Machine-learning estimates, not calculations

bcc Cr(100)/trigonal CaZn$_2$As$_2$(0001) by ML-r2SCAN+rVV10 (remark: this method failed a lab check: work of separation) -> work of separation 2.1 J m-2
trigonal SiO$_2$(10$\bar{1}$0)/orthorhombic Sr$_2$Sn(100) by ML-r2SCAN+rVV10 -> work of separation 2.1 J m-2
D0a TaNi$_3$(001)/orthorhombic AlGaN$_2$(010) [wurtzite (10-10)] by ML-r2SCAN+rVV10 (remark: this method failed a lab check: work of separation) -> work of separation 2.8 J m-2
MAX-phase Zr$_2$InN(0001)/perovskite CaSnO$_3$(010) by ML-r2SCAN+rVV10 (remark: this method failed a lab check: work of separation) -> work of separation 4.7 J m-2